Machine-learning estimates, not calculations

Pnma NiGe(001) on Pnnm Pd2B(110); surrogate r2SCAN+rVV10; work of separation (WoS) 2.4 J m-2
Im-3m Cr(100) on Fddd RuGa2(010); surrogate r2SCAN+rVV10 (remark: this method failed a lab check: work of separation); work of separation (WoS) 2.92 J m-2
FeNi3(111) (Pm-3m) on a BaAgSb(0001) (P6_3/mmc) substrate; surrogate r2SCAN+rVV10 (remark: this method failed a lab check: work of separation); work of separation (WoS) 0.89 J m-2
Al(111) deposited on WB(110); surrogate r2SCAN+rVV10 (remark: this method has passed no lab check, and failed one on pairs that react); interfacial cleavage energy 2.74 J m-2
Pnma YAlO3(001) on Pca21 ZrO2(110); surrogate r2SCAN+rVV10; work of separation (WoS) 2.41 J m-2
MgB2(10-10) (P6/mmm) on a Pd(111) (Fm-3m) substrate; surrogate r2SCAN+rVV10; work of separation (WoS) 4.28 J m-2
Fm-3m PtIn2(111) on Fd-3m YIr2(100); surrogate r2SCAN+rVV10; work of separation (WoS) 2.49 J m-2
PdGa(100) (P2_13) on a LaRu2(100) (Fd-3m) substrate; surrogate r2SCAN+rVV10; work of separation (WoS) 2.78 J m-2
LaH2(110) (Fm-3m) on a ZrTe2(0001) (P-3m1) substrate; surrogate r2SCAN+rVV10; work of separation (WoS) 1.1 J m-2
ScB2(0001) (P6/mmm) on a SrTl(110) (Pm-3m) substrate; surrogate r2SCAN+rVV10; work of separation (WoS) 2.75 J m-2
BiVO4(010) (C2/c) on a Cs2PbCl6(100) (Fm-3m) substrate; surrogate r2SCAN+rVV10; work of separation (WoS) 0.21 J m-2
Ti3SiC2(0001) (P6_3/mmc) on a NbSe2(0001) (P6_3/mmc) substrate; surrogate r2SCAN+rVV10; work of separation (WoS) 3.34 J m-2